# ML estimates for known or invented materials (not calculations)

- amorphous SiO$_{2}$/HfO$_{2}$ with a mixed-oxide dipole layer (50% Ca, 50% Sn): ML-DFT (r2SCAN) (remark: a learned potential made the glass; this method failed a lab check; the HfO2 is largely crystalline) gate threshold voltage shift -0.467 V
- amorphous SiO$_{2}$/HfO$_{2}$ with a mixed-oxide dipole layer (50% Ta, 50% Y): ML-DFT (r2SCAN) (remark: a learned potential made the glass; this method failed a lab check; the HfO2 is largely crystalline) gate threshold voltage shift -0.194 V
- amorphous SiO$_{2}$/HfO$_{2}$ with a mixed-oxide dipole layer (50% Lu, 50% Sc): ML-DFT (r2SCAN) (remark: a learned potential made the glass; this method failed a lab check; the HfO2 is largely crystalline) gate threshold voltage shift -0.188 V
- amorphous SiO$_{2}$/HfO$_{2}$ with a mixed-oxide dipole layer (75% Ti, 25% Dy): ML-DFT (r2SCAN) (remark: a learned potential made the glass; this method failed a lab check; the HfO2 is largely crystalline) gate threshold voltage shift -0.125 V
- amorphous SiO2/HfO2 with an oxide layer of 75% Lu and 25% Ba: ML-DFT (r2SCAN) (remark: a learned potential made the glass; this method failed a lab check; the HfO2 is largely crystalline) gate threshold voltage shift -0.580 V
- amorphous SiO$_{2}$/HfO$_{2}$ with a mixed-oxide dipole layer (75% Sn, 25% Pb): ML-DFT (r2SCAN) (remark: a learned potential made the glass; this method failed a lab check; the HfO2 is largely crystalline) gate threshold voltage shift -0.276 V
- a-SiO$_{2}$/CsO_x/a-HfO$_{2}$: ML-DFT (r2SCAN) (remark: a learned potential made the glass; this method failed a lab check; the HfO2 is largely crystalline) gate threshold voltage shift -2.185 V
- amorphous SiO2/HfO2 with an oxide layer of 50% Li and 50% W: ML-DFT (r2SCAN) (remark: a learned potential made the glass; this method failed a lab check; the HfO2 is largely crystalline) gate threshold voltage shift -0.651 V